Surrogate-model predictions

- orthorhombic Hf1 O2 (Pca2$_1$, no. 29), Na–vacancy defect pair (Na$_\text{i}$–V$_\text{O}$): ML-predicted HSE06 hybrid DFT (remark: shallow levels aren't counted) (3+/1+) thermodynamic transition level above the valence band edge 3.5 eV
- β-Si$_3$N$_4$, K–B defect pair (K$_\text{Si}$–B$_\text{Si}$): ML-HSE06 hybrid DFT pairing energy (B$_\text{Si}^{1-}$ + K$_\text{Si}^{2-}$ → (B$_\text{Si}$–K$_\text{Si}$)$^{3-}$, positive = bound) 0.13 eV
- 4H-SiC, Co diffusing interstitially, q=+1: surrogate r2SCAN meta-GGA migration barrier 2.18 eV
- In1 P1, Co–P defect pair (Co$_\text{i}$–P$_\text{In}$): surrogate HSE06 hybrid DFT pairing energy (neutral pair from neutral constituents, positive = bound) 0.8 eV
- Si, complex formed by interstitial vanadium and interstitial Cu: ML-estimated HSE06 hybrid DFT (remark: shallow levels aren't counted) (1+/0) thermodynamic transition level above the valence band edge 0.69 eV
- As1 Ga1, Na–Sn defect pair (Na$_\text{i}$–Sn$_\text{Ga}$): ML-estimated HSE06 hybrid DFT pairing energy (Sn$_\text{Ga}^{1+}$ + Na$_\text{i}^{1+}$ → (Sn$_\text{Ga}$–Na$_\text{i}$)$^{2+}$, positive = bound) -0.31 eV
- alpha-Al$_2$O$_3$ (R-3c, no. 167), Co–W defect pair (Co$_\text{i}$–W$_\text{Al}$): ML-predicted HSE06 hybrid DFT pairing energy (neutral pair from neutral constituents, positive = bound) 1.87 eV
- Ga1 N1, S–Mn defect pair (S$_\text{N}$–Mn$_\text{Ga}$): surrogate HSE06 hybrid DFT (remark: shallow levels aren't counted) (2+/1+) thermodynamic transition level above the valence band edge 0.26 eV
- monoclinic ordered Hf$_{0.5}$Zr$_{0.5}$O$_2$ (Pc, no. 7), H–Ga defect pair (H$_\text{i}$–Ga$_\text{Hf}$), an ordered alloy: ML-predicted HSE06 hybrid DFT (remark: shallow levels aren't counted) (0/2-) thermodynamic transition level above the valence band edge 4.23 eV
- monoclinic ZrO$_2$ (P2$_1$/c, no. 14), Hf–Ca defect pair (Hf$_\text{Zr}$–Ca$_\text{Zr}$): ML-predicted HSE06 hybrid DFT pairing energy (Ca$_\text{Zr}^{0}$ + Hf$_\text{Zr}^{0}$ → (Ca$_\text{Zr}$–Hf$_\text{Zr}$)$^{0}$, positive = bound) 0.02 eV
- 2H-WS2 (P63/mmc), Mg on W's site next to Ta on W's site: ML-HSE06 hybrid DFT pairing energy (Mg$_\text{W}^{2-}$ + Ta$_\text{W}^{1-}$ → (Mg$_\text{W}$–Ta$_\text{W}$)$^{3-}$, positive = bound) -1.1 eV
- SiO2 (P3221), Ga migration by the interstitial mechanism, α-quartz, charge +1: ML-predicted r2SCAN meta-GGA migration barrier 0.35 eV